Machine-learning estimates, not calculations

P4/nmm CaHI(001) on I4/mmm La2O2Te(102) by ML-predicted r²SCAN+rVV10 → ideal work of separation 0.26 J/m^2